{"compound": "orthorhombic intermetallic Y7CdAg16", "space_group": "No. 28", "method": "ML-r²SCAN", "bulk modulus [GPa]": 80}
{"compound": "triclinic W3CrTi22Sc7N33", "space_group": "No. 1", "method": "ML-r²SCAN", "bulk modulus [GPa]": 273}
{"compound": "orthorhombic intermetallic Tc2NiSn3", "space_group": "No. 65", "method": "ML-r²SCAN", "bulk modulus [GPa]": 143}
{"compound": "tetragonal CuGeSb2", "space_group": "No. 122", "method": "ML-r2SCAN+rVV10", "bulk modulus [GPa]": 62}
{"compound": "Sc2PdGa", "space_group": "Fm-3m", "method": "ML-r²SCAN", "bulk modulus [GPa]": 104}
{"compound": "Pr4Th2S5O5", "space_group": "Immm", "method": "ML-r²SCAN", "bulk modulus [GPa]": 105}
{"compound": "orthorhombic Hf6Tl3Fe2N4 (hafnium thallium iron nitride)", "space_group": "No. 71", "method": "ML-r²SCAN", "bulk modulus [GPa]": 138}
{"compound": "orthorhombic intermetallic PdAl4", "space_group": "No. 68", "method": "ML-r²SCAN", "bulk modulus [GPa]": 106}